Estimated by a model fitted to DFT

Cmcm TiSi2(021) on R-3m Ca2AsI(0001) by estimated r2SCAN+rVV10 (remark: this method failed a lab check: work of separation) => work of separation 0.26 J/m²
Rb2O(111) [Fm-3m] covered by RbAu(110) [Pm-3m] by estimated r2SCAN+rVV10 => work of separation 0.32 J/m²
CsAgO(110) [I4/m] covered by ZrGe2(021) [Cmcm] by estimated r2SCAN+rVV10 (remark: this method failed a lab check: work of separation) => work of separation 0.55 J/m²
CuAl(10-1) [C2/m] covered by LaZn(110) [Pm-3m] by estimated r2SCAN+rVV10 => work of separation 2.39 J/m²
Cmmm Nb5B6(010) on P3121 IrGe4(10-11) by estimated r2SCAN+rVV10 => work of separation 3.63 J/m²
Pnma PtSi(100) on Fm-3m Co(100) by estimated r2SCAN+rVV10 => work of separation 3.55 J/m²
orthorhombic perovskite-structured NaTaO3(120)–Ca(001) interface by estimated r2SCAN+rVV10 (remark: this method failed a lab check: a work of adhesion's change between two substrates) => work of separation 1.29 J/m²
Sn(101) [I41/amd] covered by Mo2B(101) [I4/mcm] by estimated r2SCAN+rVV10 => work of separation 2.97 J/m²